Output of a DFT surrogate

PbSeO3 (P41) was studied in ML-r²SCAN, where its bulk modulus K equals 35.4 GPa. Within ML-r2SCAN+rVV10, a-Al–B–O–N (34.4 at.% Al, 6.6 at.% B, 54.3 at.% O and 4.7 at.% N) (remark: a learned potential made the glass) is found to have a formation energy E_f of -2.94 eV atom⁻¹. the Cr3Ga/Si(111) interface, with Sb segregated at the interface was studied in ML-r²SCAN, where its interface energy equals 1.07 J/m^2. the KTaO3/Ba0.5Pb0.5HfO3 heterojunction, (001) orientation, at the in-plane lattice constant of Sr0.5Pb0.5Zr0.75Ti0.25O3 was studied in an ML model of a dielectric-dependent hybrid+SOC (remark: this method failed a lab check), where its VBM of KTaO3 relative to Ba0.5Pb0.5HfO3 equals -0.55 eV. Within ML-r²SCAN, YRh4Sn (F-43m, cubic) is found to have an ωp of 3.58 eV. Ba3Tm2Ag6Sn3S15 (P21, monoclinic) was studied in ML-r²SCAN, where its electron effective mass m* equals 0.37 m_e. Within ML-r2SCAN+rVV10, C6H6Br3N (P21/m, monoclinic) is found to have a hole effective mass of 4.0 m_e. Within ML-r²SCAN, Ba3ScAs3 (P21/c, monoclinic) (at T = 300 K) is found to have an isotope-pure lattice thermal conductivity (LTC) of 0.82 W/(m·K). Within ML-r²SCAN, a Pt3Co/amorphous HfO2 stack, interfacial oxygen 4.5 nm⁻² (remark: a learned potential made the glass) is found to have an unrelaxed W_sep of 2.25 J/m^2. monolayer MoSSe (S side down) on TiN(100) was studied in ML-r2SCAN+rVV10, where its unrelaxed work of adhesion equals 0.82 J/m^2. Within ML-r²SCAN, the (210) surface of MgZn4S5 (I-4) is found to have an ionisation energy of 6.41 eV. A (001) slab of Gd4NCl5 (C2/m, monoclinic) was studied in ML-r²SCAN, where its E_surf equals 0.23 J/m^2. the Cd0.4375Mg0.5625S0.9375Se0.0625/GaAs heterojunction, (001) orientation, at the in-plane lattice constant of ZnSe was studied in ML-HSE06+SOC (remark: this method failed a lab check), where its CBM of GaAs relative to Cd0.4375Mg0.5625S0.9375Se0.0625 equals 0.04 eV. Within ML-r²SCAN, a crystalline Hf3MoC4/amorphous SiO2 stack (remark: a learned potential made the glass) is found to have an unrelaxed W_sep of 1.07 J/m^2. Within ML-r²SCAN, Sn11Ge7RhF54 (C2/m, monoclinic) is found to have a hole effective mass of 15.7 m_e. Within ML-r²SCAN, ThCo4Ga (P-6m2, hexagonal) is found to have a bulk modulus K of 142 GPa. a Ni3Se2(11-20) contact on Si2N2O(010) was studied in ML-r2SCAN+rVV10 with HSE06 band edges (remark: this method failed a lab check), where its Schottky barrier Φn equals 4.45 eV. the SrSnO3/NaTaO3 heterojunction, (001) orientation, at the in-plane lattice constant of SrTiO3 was studied in an ML model of a dielectric-dependent hybrid+SOC (remark: this method failed a lab check), where its CBM of NaTaO3 relative to SrSnO3 equals 0.01 eV. Cs3Li9Fe4O12 (P21/c) was studied in ML-r2SCAN+U (remark: without LO-TO splitting), where its maximum zone-center phonon frequency (no LO-TO splitting) equals 748 1/cm. a-GaGeTe (atomic ratio Ga:Ge:Te = 8:8:84) was studied in ML-r2SCAN+D3 (remark: a learned potential made the glass), where its energy of formation equals 0.02 eV atom⁻¹. Within ML-r²SCAN, a (201) slab of NaSr2ReN4 (P21/m, monoclinic) (from the bulk band edges) is found to have an ionisation energy of 3.05 eV. Sc2V3Cr2Fe3Mo3O24 (P21/c, monoclinic) was studied in ML-r2SCAN+U, where its formation enthalpy equals -2.37 eV atom⁻¹. GaAlF4 (C2/m, monoclinic) was studied in ML-r2SCAN+rVV10, where its electron effective mass m* equals 0.75 m_e. HfCo2Ge2 (P4/nmm) was studied in ML-r2SCAN, from the Fermi surface, where its mean plasma frequency equals 3.31 eV. Within an ML model of a dielectric-dependent hybrid+SOC, the La0.5Y0.5Ga0.5Lu0.5O3/KTaO3 heterojunction, (001) orientation, at the in-plane lattice constant of K0.5Na0.5NbO3 (remark: this method failed a lab check) is found to have a CBM of KTaO3 relative to La0.5Y0.5Ga0.5Lu0.5O3 of -3.12 eV. LiLu2AgCl8 (Immm) was studied in ML-r2SCAN+rVV10, where its electron effective mass m* equals 1.02 m_e. Within ML-r²SCAN, SnRu5Pt15Au3 (P3) is found to have an estimated Eg of 0.00 eV. Within ML-r2SCAN+rVV10, a-Sn–Zr–Al–O (15.9 at.% Sn, 11.4 at.% Zr, 7.3 at.% Al and 65.5 at.% O) (remark: a learned potential made the glass) is found to have a Young's modulus of 137 GPa. Within ML-r²SCAN, Sc2AuSi2 (C2/m, monoclinic) is found to have a shear elastic modulus of 63 GPa. The point defect Rh(Ge) in Fe2TiGe (Fm-3m, cubic) (at the chemical potential limit most favorable to the defect) was studied in ML-r2SCAN with HSE06 band edges (remark: further charges may be stable), where its defect formation enthalpy with the Fermi energy at midgap equals 1.57 eV. crystalline Pt3Hf on amorphous Al2O3 was studied in ML-r²SCAN (remark: a learned potential made the glass), where its unrelaxed W_sep equals 2.54 J/m^2. RuAs2(010) on top of SrTiO3(110) was studied in ML-r2SCAN+rVV10 (remark: this method failed a lab check), where its interface separation energy equals 0.83 J/m^2.